Machine-learning estimates, not calculations

the SrO-terminated SrTiO3(001)–Hf(0001) interface was studied in ML-r2SCAN+rVV10 (remark: this method failed a lab check: a work of adhesion's change between two substrates), where its work of separation equals 1.53 J/m².
cubic LaRu2(110)/orthorhombic La4O4Se3(110) was studied in ML-r2SCAN+rVV10 (remark: this method failed a lab check: work of separation), where its work of separation equals 2.39 J/m².
Within ML-r2SCAN+rVV10, Fm-3m HfC(100) on P63/mmc AuSn(10-10) is found to have a work of separation of 1.15 J/m².
MAX-phase Zr2InN(0001)/hexagonal HfB2(0001) was studied in ML-r2SCAN+rVV10, where its work of separation equals 7.81 J/m².
Within ML-r2SCAN+rVV10, CsCl-type PrHg(110)/trigonal SiO2(10-10) (remark: this method failed a lab check: work of separation) is found to have a work of separation of 2.77 J/m².
D03 Fe3Al(111)/tetragonal AgYTe2(101) was studied in ML-r2SCAN+rVV10 (remark: this method failed a lab check: work of separation), where its work of separation equals 1.46 J/m².
L12 CuAu3(110)/tetragonal AgIn5Se8(001) was studied in ML-r2SCAN+rVV10 (remark: this method failed a lab check: work of separation), where its work of separation equals 1.04 J/m².
the C-terminated Ti3AlC(111)–K(110) interface was studied in ML-r2SCAN+rVV10 (remark: this method has passed no lab check, and failed one on pairs that react), where its work of separation equals 1.27 J/m².